Estimates for ideal, clean interfaces

cubic Pt(110) with a trigonal Ti2O(0001) overlayer by ML-predicted r2SCAN+rVV10 => work per unit area to separate the interface into two free surfaces 6.55 J/m²
tetragonal Pa(110) with a cubic Ir(100) overlayer by ML-predicted r2SCAN+rVV10 => work per unit area to separate the interface into two free surfaces 6.55 J/m²
tetragonal BaSrTi2O6(100) [perovskite (110)] with a cubic ZrRh3(110) overlayer by ML-predicted r2SCAN+rVV10 (remark: this method failed a lab check: work of separation) => work per unit area to separate the interface into two free surfaces 1.96 J/m²
P42/mnm MgH2(100) on Fm-3m TmN(100) by ML-predicted r2SCAN+rVV10 => work per unit area to separate the interface into two free surfaces 0.7 J/m²
tetragonal Mo5Ge3(101) with a cubic ThN(111) overlayer by ML-predicted r2SCAN+rVV10 => work per unit area to separate the interface into two free surfaces 3.47 J/m²
trigonal BaMg2P2(0001) with a cubic LaZn(111) overlayer by ML-predicted r2SCAN+rVV10 (remark: this method failed a lab check: work of separation) => work per unit area to separate the interface into two free surfaces 1.35 J/m²
cubic Li2Se(110) with an orthorhombic Ag2O3(010) overlayer by ML-predicted r2SCAN+rVV10 => work per unit area to separate the interface into two free surfaces 2.13 J/m²
Pm-3m YAg(110) on Pbcn Mo2C(111) by ML-predicted r2SCAN+rVV10 => work per unit area to separate the interface into two free surfaces 3.04 J/m²